# ML estimates for possibly hypothetical materials (not first-principles results)

We ran ML-r2SCAN meta-GGA on AlZn8Ag7Pd8 (Cmmm) and found that its bulk modulus K is 133 GPa.
When the (10-1) surface of monoclinic Fr2VSe2S (C2/m) is calculated with ML-r²SCAN+rVV10, the surface formation energy is 0.2 J m⁻².